Values estimated by a neural network for real and hypothetical materials (not calculations):

Crystal	Space group	Case	Functional	Migration barrier [eV]
Ba3Pd2Ge4	C2/m	Ge migration by the vacancy mechanism, path: the easiest	ML-r2SCAN on a learned potential's paths	1.3
intermetallic MgTi3Ni4	R-3m	vacancy-mediated titanium self-diffusion, path: the easiest	ML-r2SCAN on a learned potential's paths	0.8
Sn4V2NaRbO12	C2/c	vacancy-mediated sodium self-diffusion, ion charge: 1, path: the easiest	ML-r2SCAN+U on a learned potential's paths	2.0
Cd2SeS	P3m1	Se migration by the vacancy mechanism, charge: 2, path: the easiest	ML-HSE06 on a learned potential's paths	1.1
tetragonal calcium tungsten oxide	-	vacancy-mediated calcium self-diffusion, ion charge: 2, path: the easiest	ML-HSE06 on a learned potential's paths	1.8
BaV2O6 (barium metavanadate)	C2/m	vacancy-mediated oxygen self-diffusion, ion charge: -2, path: the easiest	ML-r2SCAN on a learned potential's paths	0.3
NbS2 (niobium disulphide)	P6_3/mmc	vacancy-mediated sulfur self-diffusion, ion charge: -2, path: the easiest	ML-r2SCAN+rVV10 on a learned potential's paths	1.0
intermetallic LiCaBi	Cm	lithium interstitial migration, ion charge: 2, path: the easiest	ML-HSE06 on a learned potential's paths	0.4